(0001) BaPd$_{2}$Sn surface in P6$_{3}$/mmc | ML-r²SCAN | workfunction: 1.57 eV
crystalline Al3Be on amorphous ZrO2 | ML-r²SCAN (remark: a learned potential made the glass) | unrelaxed W$_{sep}$: 2.33 J m-2
(10$\bar{1}$0) Pr$_{3}$HfSb$_{5}$ surface in P6$_{3}$/mcm | ML-r²SCAN+rVV10 | workfunction: 3.48 eV
Ruddlesden–Popper SRO327 in Ccce, paired Ru-on-Sr and Sr-on-Ru antisites, charge: 0 | ML-r²SCAN | antisite pair formation energy (nearby sites): 4.89 eV